Estimates, from a fitted model

compound | ML-estimated bulk modulus [GPa]
YB2Rh2C: 210
Y0.11Co0.89O2H: 156
CrOF: 126
BiCrTeSe2: 41.1
Ba4Sc4Mn3PtO15: 133
Ge2Hg6O7: 58
TaSrHClF9: 27.9
Cl4Ti7: 56